Values estimated by a neural network

With ML-r2SCAN+rVV10, we obtain for the (001) face of MnSSe3 (No. 12) a surface energy of 0.16 J/m².
With ML-DFT (r2SCAN), we obtain for AuCu3 on AlGaN2(0001) an interface energy of 1.46 J/m².
With ML-DFT (r2SCAN), we obtain for CuAsSe2 (No. 2) an electronic permittivity by r2SCAN of 13.1.
With ML-DFT (r2SCAN), we obtain for Cd and Si on each other's sites in Ca3Si4Cd7 (C2/m) (charge: 0) an energy to exchange two nearby atoms of 0.44 eV.